Machine-learning estimates, not calculations

Ibam V6Si5(011) on R-3m Sb(0001); ML-predicted r²SCAN+rVV10; W$_{sep}$: 1.5 J m⁻²
Bi(0001) [R$\bar{3}$m]/SnSe(100) [Pnma] interface; ML-predicted r²SCAN+rVV10 (remark: this method failed a lab check: work of separation); W$_{sep}$: 0.38 J m⁻²
InSiTe$_{3}$(0001) [P$\bar{3}$1m]/PbF$_{2}$(111) [Fm$\bar{3}$m] interface; ML-predicted r²SCAN+rVV10; W$_{sep}$: 0.33 J m⁻²
P63/mmc Mg(0001) on P4/nmm AgLaOS(001); ML-predicted r²SCAN+rVV10 (remark: this method failed a lab check: work of separation); W$_{sep}$: 1.8 J m⁻²
SrS(100) [Fm$\bar{3}$m]/MgF$_{2}$(100) [P4$_{2}$/mnm] interface; ML-predicted r²SCAN+rVV10; W$_{sep}$: 0.42 J m⁻²
Ta(110) [Im$\bar{3}$m]/LaZn(110) [Pm$\bar{3}$m] interface; ML-predicted r²SCAN+rVV10; W$_{sep}$: 2.9 J m⁻²
R-3m SrSn2As2(0001) on P21/c MoO2(10-1); ML-predicted r²SCAN+rVV10; W$_{sep}$: 0.5 J m⁻²
Pt$_{2}$Ge(10$\bar{1}$0) [P$\bar{6}$2m]/LaCuO$_{3}$(01$\bar{1}$2) [R$\bar{3}$c] interface; ML-predicted r²SCAN+rVV10; W$_{sep}$: 2.48 J m⁻²
I4/mmm Y2BiO2(001) on F-43m NbRuSb(100); ML-predicted r²SCAN+rVV10 (remark: this method failed a lab check: work of separation); W$_{sep}$: 2.07 J m⁻²
Mo$_{3}$Te$_{4}$(01$\bar{1}$2) [R$\bar{3}$]/AgCd$_{2}$GaS$_{4}$(100) [Pmn2$_{1}$] interface; ML-predicted r²SCAN+rVV10 (remark: this method failed a lab check: work of separation); W$_{sep}$: 0.37 J m⁻²
Rh(111) [Fm$\bar{3}$m]/BaPdS$_{2}$(010) [Cmcm] interface; ML-predicted r²SCAN+rVV10 (remark: this method failed a lab check: work of separation); W$_{sep}$: 1.69 J m⁻²
YB$_{2}$(10$\bar{1}$1) [P6/mmm]/MnPt(101) [P4/mmm] interface; ML-predicted r²SCAN+rVV10; W$_{sep}$: 2.93 J m⁻²
TiAl(101) on ThO$_{2}$(110); ML-predicted r²SCAN+rVV10 (remark: this method failed a lab check: a work of adhesion's change between two substrates); W$_{sep}$: 1.35 J m⁻²
Fm-3m Ni(100) on Fm-3m LaSb(100); ML-predicted r²SCAN+rVV10; W$_{sep}$: 2.39 J m⁻²
Fm-3m KBr(110) on R-3c LaAlO3(11-20); ML-predicted r²SCAN+rVV10; W$_{sep}$: 0.44 J m⁻²
Pbcn V2C(111) on Pm-3m AuZn(100); ML-predicted r²SCAN+rVV10; W$_{sep}$: 3.34 J m⁻²
Be(0001) [P6$_{3}$/mmc]/Pt$_{3}$Ge(112) [I4/mcm] interface; ML-predicted r²SCAN+rVV10; W$_{sep}$: 3.66 J m⁻²
NbO(100) [Pm$\bar{3}$m]/Ta$_{2}$Ni(110) [I4/mcm] interface; ML-predicted r²SCAN+rVV10; W$_{sep}$: 4.46 J m⁻²
Pm-3n Mo3Si(110) on P212121 KAs(001); ML-predicted r²SCAN+rVV10 (remark: this method failed a lab check: work of separation); W$_{sep}$: 0.83 J m⁻²
VTc(110) [Pm$\bar{3}$m]/FePt(101) [P4/mmm] interface; ML-predicted r²SCAN+rVV10; W$_{sep}$: 4.62 J m⁻²
Al(111) [Fm$\bar{3}$m]/FeCo(110) [Pm$\bar{3}$m] interface; ML-predicted r²SCAN+rVV10; W$_{sep}$: 3.79 J m⁻²
P63/mmc AuSn(0001) on Pm-3m LuMg(111); ML-predicted r²SCAN+rVV10; W$_{sep}$: 3.83 J m⁻²
Mo$_{3}$B$_{2}$(110) [P4/mbm]/ThOTe(001) [P4/nmm] interface; ML-predicted r²SCAN+rVV10 (remark: this method failed a lab check: work of separation); W$_{sep}$: 1.43 J m⁻²
Ti$_{5}$Se$_{4}$(100) [I4/m]/ThCu$_{2}$P$_{2}$(0001) [P$\bar{3}$m1] interface; ML-predicted r²SCAN+rVV10 (remark: this method failed a lab check: work of separation); W$_{sep}$: 0.67 J m⁻²